# Approximate values from a learned model for real and hypothetical materials (not calculations)

The dilute limit of Ir doping in rhombohedral Bi (bismuth) [#166] was studied in ML-r²SCAN+rVV10, where its solution enthalpy referenced to the pure solute element equals 1.9 eV.
A dilute Ti solute in Te [Fm-3m] was studied in ML-r2SCAN, where its solution enthalpy referenced to the pure solute element equals -1.8 eV.
Within ML-r2SCAN, the dilute limit of Pd doping in beta-tungsten is found to have a solution enthalpy referenced to the pure solute element of 0.7 eV.
Within ML-r2SCAN, the dilute limit of Y doping in cubic Nb (niobium) [#229] is found to have a solution enthalpy referenced to the pure solute element of 1.5 eV.
Within ML-r2SCAN, the dilute limit of Mo doping in body-centered cubic titanium is found to have a solution enthalpy referenced to the pure solute element of 0.3 eV.
Within ML-r2SCAN, the dilute limit of Cr doping in fcc rhodium metal is found to have a solution enthalpy referenced to the pure solute element of -0.6 eV.
Within ML-r2SCAN, a dilute Ba solute in Cu [Fm-3m] is found to have a solution enthalpy referenced to the pure solute element of 4.3 eV.